Read every value below as a machine-learned estimate of what the stated method would give, not as a calculation or measurement. Some random noise has been added.

Estimated DFT-HSE06 | a complex of the P_Mo substitutional defect and an added Li atom on top of the layer at nearest-neighbour separation in single-layer MoS₂ (remark: all defects neutral) | defect-pair binding energy | 2.42 eV
For a B_i-B_i pair in cubic Sc2O3 (Ia-3), estimated DFT-HSE06 gives the pairing energy (neutral defects, positive if bound) as 0.99 eV.
If you need the pairing energy (neutral defects, positive if bound) for the Pd_i–Ga_Zr pair in monoclinic O2Zr (P21/c), estimated DFT-HSE06 gives about 4.6 eV.
For the segregation energy (final minus initial energy as the dopant leaves the semiconductor interior for the best interface site) of In occupying one Ge site at the boundary between Ge(110) and a film of Be (hcp) (remark: an idealized interface), estimated DFT-r2SCAN yields -0.75 eV.
If estimated DFT-r2SCAN is used for one Al atom in an interstitial position located at the Si(111)/Au boundary (remark: an idealized interface), the resulting dopant segregation energy (best interface site relative to the semiconductor interior, negative if the interface is preferred) is -3.1 eV.
With the estimated DFT-r2SCAN functional, the energy of segregation (dopant at the optimal interface site minus dopant in the semiconductor) for an interface between HfGe and Si(111) containing one Ge atom in place of a host Si atom (remark: an idealized interface) works out to 0.2 eV.
We report the estimated DFT-r2SCAN interfacial dopant segregation energy for BaSi on Ge(111) with the Pd interstitial at the interface (remark: an idealized interface) as -2.1 eV.
Based on estimated DFT-HSE06, the pairing energy (neutral pair from neutral constituents, positive if bound) for interstitial Hf next to interstitial Nb in zinc-blende SiGe (F-43m, an ordered alloy) is estimated at 1.7 eV.
Density functional theory with estimated DFT-HSE06 puts the E_bind (neutral defects, energy released on pairing) for a substitutional Cl impurity at the N site neighboring a substitutional Ag impurity at the Al site in aluminum nitride at 5.3 eV.
The estimated DFT-HSE06 prediction for the binding energy of the complex for neutral pair from neutral constituents (positive = bound) of the (Nb_{i} + Sn_{Ga}) complex in monoclinic Ga2O3 is -0.8 eV.
According to estimated DFT-r2SCAN, the relaxed separation work for Ag(111) on TiN(110) (rock salt structure) with Al at a coverage of 2/3 ML where the two meet (remark: not checked against measurements) equals 1.8 J/m².
If estimated DFT-HSE06 is used for the Ti(i)-F(As) complex in cubic gallium monoarsenide, the resulting association energy (neutral pair from neutral constituents, positive = bound) is 2.0 eV.
In estimated DFT-r2SCAN, the segregation energy (dopant energy at the best interface site minus that inside the semiconductor) associated with Nb at an interstitial site at the plane of contact between Nb₃Rh and SiGe(110) (remark: an idealized interface) is about -3.10 eV.
Estimated DFT-r2SCAN interfacial segregation energy for an interstitial S atom at the plane of contact between Yb and Ge(110) (remark: an idealized interface): -4.16 eV.
